# Approximate values from a learned model for materials that may not exist (not calculations)

We ran ML-r²SCAN on Au3Sn24Y8Ca4 in #51 and found that its predicted band gap is 0.00 eV.
We ran ML-r²SCAN on AlCrMoB2 in #6 and found that its predicted band gap is 0.00 eV.
When NbTeF2 in #11 is calculated with ML-r2SCAN+rVV10, the predicted band gap is 0.00 eV.
We ran ML-GGA-PBEsol on NiMn3C in #221 and found that its predicted band gap is 0.00 eV.
When KFeAlP2O8(OH) in P21/c is calculated with ML-r2SCAN+U, the predicted band gap is 2.95 eV.
When YO4 in #8 is calculated with ML-r²SCAN, the predicted band gap is 0.48 eV.
When BaLaFeSn4PdPt2 in Pmmm is calculated with ML-r²SCAN, the predicted band gap is 0.00 eV.
We ran ML-r²SCAN on CuPt2Rh in #123 and found that its predicted band gap is 0.00 eV.
We ran ML-r²SCAN on Mg2SiB2 in #187 and found that its predicted band gap is 0.00 eV.
When Mn6ZnFe10Co3Rh2 in Pmm2 is calculated with ML-r²SCAN, the predicted band gap is 0.00 eV.
When Tl7Sc8KH4Cl28 in #187 is calculated with ML-r2SCAN+rVV10, the predicted band gap is 3.40 eV.
When Ga3Ir2Hf3 in #160 is calculated with ML-r²SCAN, the predicted band gap is 0.00 eV.
When In3Rh2Sc2 in #12 is calculated with ML-r²SCAN, the predicted band gap is 0.00 eV.
When Na4SrAs2 in #65 is calculated with ML-r²SCAN, the predicted band gap is 0.75 eV.
We ran ML-r²SCAN on La28V2Zn35Fe7As in P4mm and found that its predicted band gap is 0.00 eV.
When IrEuNaH6 in #12 is calculated with ML-r²SCAN, the predicted band gap is 0.19 eV.
We ran ML-r2SCAN+rVV10 on AuBi2 in P21/c and found that its predicted band gap is 0.00 eV.
When Cu8Ga4Al3BO20 in #4 is calculated with ML-r2SCAN+U, the predicted band gap is 1.77 eV.
We ran ML-r2SCAN+U on Ti3Sn2VAs6O24 in #146 and found that its predicted band gap is 1.05 eV.
When Zr2Te3 in #11 is calculated with ML-r2SCAN+rVV10, the predicted band gap is 0.00 eV.
When C26H24Cl2N8NiO10S2 in P-1 is calculated with ML-r2SCAN+rVV10, the predicted band gap is 2.14 eV.
When Pd3CuTi4 in #123 is calculated with ML-r²SCAN, the predicted band gap is 0.00 eV.
When TiGa2MgO6 in #1 is calculated with ML-r²SCAN, the predicted band gap is 3.50 eV.
When Ti2Cr25Si6Ge4Mo3 in R3m is calculated with ML-r²SCAN, the predicted band gap is 0.00 eV.